Machine-learning estimates, not calculations

| crystal | method | work of separation [J/m²] |
|---|---|---|
| orthorhombic zirconium digermanide (010) on top of orthorhombic yttrium monosilicide (010) | estimated r2SCAN+rVV10 | 2.47 |
| face-centered cubic platinum(100) on top of orthorhombic ZrPtGe(001) | estimated r2SCAN+rVV10 | 4.53 |
| cubic NbRuSb(100) on top of orthorhombic ruthenium diarsenide (101) | estimated r2SCAN+rVV10 | 2.8 |
| Pm-3m CoAl(110) on I4/mcm Ta2B(001) | estimated r2SCAN+rVV10 | 4.47 |